compound & space group & method & daylight transmittance of a 10 nm film [%] \\
\hline
Hf$_2$TaAlB$_8$ & P6/mmm, no. 191 & ML-DFT (r2SCAN) & 21.3 \\
La2Al5ZnCuPt3 & Imm2 & ML-DFT (r2SCAN) & 32.6 \\
Y$_5$Pt$_2$Au$_2$ & Cmce, no. 64 & ML-DFT (r2SCAN) & 34.4 \\
Fe$_6$AlTe$_3$ & Cmcm, no. 63 & ML-DFT (r2SCAN) & 28.2 \\
Hf$_3$MgZn$_2$Pt$_2$ & P6$_3$/mcm, no. 193 & ML-DFT (r2SCAN) & 22.9 \\
MnPtZn$_3$ & Amm2, no. 38 & ML-DFT (r2SCAN) & 22.9 \\
ZrTi2NbTe4 & P-6m2 & ML-DFT (r2SCAN) & 31.3 \\
BaSr$_2$In & I4/mmm, no. 139 & ML-DFT (r2SCAN) & 53.4 \\
Ca$_3$NiSi$_3$Bi$_2$ & P$\bar{6}$2m, no. 189 & ML-r²SCAN+rVV10 & 28.0 \\
Ti5Ge3N & P63/mcm & ML-DFT (r2SCAN) & 23.5 \\
Hf$_2$NiRu & P4/mmm, no. 123 & ML-DFT (r2SCAN) & 28.9 \\
YCu$_2$Ge$_2$ & P4/nmm, no. 129 & ML-DFT (r2SCAN) & 23.4 \\